A fitted model's guesses for possibly hypothetical materials (not first-principles results).

When Lu$_7$VCo$_7$OF$_{36}$ [No. 12] is calculated with ML-r2SCAN+U, the DOS effective mass m*$_{DOS}$ (holes) is 15.5 m₀.